Machine-learning estimates, not calculations

crystal  method  remark  result
bcc Cr(100) on top of cubic ScSb(100)  ML-r2SCAN+rVV10  -  ideal work of separation (W_sep) 2.4 J/m²
orthorhombic Cr3C2(101) on top of hexagonal MoS2(0001)  ML-r2SCAN+rVV10  this method failed a lab check: work of separation  ideal work of separation (W_sep) 1.1 J/m²
Cmcm CaAg(001) on Immm Ti3B4(001)  ML-r2SCAN+rVV10  -  ideal work of separation (W_sep) 1.5 J/m²
anti-ThCr2Si2-type La2BiO2(101) on top of fcc Ag(100)  ML-r2SCAN+rVV10  -  ideal work of separation (W_sep) 1.2 J/m²
hcp Tl(10-11) on top of hexagonal C(0001)  ML-r2SCAN+rVV10  -  ideal work of separation (W_sep) 0.4 J/m²
Pd(111) coating on Ti-terminated Ti2SnC(0001)  ML-r2SCAN+rVV10  this method has passed no lab check, and failed one on pairs that react  separation work 5.5 J/m²
trigonal AlPO4(0001) on top of rhombohedral KErTe2(10-14)  ML-r2SCAN+rVV10  -  ideal work of separation (W_sep) 1.2 J/m²
L21 Co2FeAl(100) on top of rock-salt ThP(100)  ML-r2SCAN+rVV10  -  ideal work of separation (W_sep) 3.8 J/m²
fcc Pd(100) on top of cubic LaN(100)  ML-r2SCAN+rVV10  this method failed a lab check: work of separation  ideal work of separation (W_sep) 2.4 J/m²
P63/mmc C(0001) on Pm-3m AuZn(110)  ML-r2SCAN+rVV10  -  ideal work of separation (W_sep) 0.4 J/m²
cubic RuAl(110) on top of cubic MgAl2O4(110)  ML-r2SCAN+rVV10  this method failed a lab check: work of separation  ideal work of separation (W_sep) 1.4 J/m²
trigonal HfSe2(0001) on top of rhombohedral NaHoS2(10-11)  ML-r2SCAN+rVV10  -  ideal work of separation (W_sep) 0.3 J/m²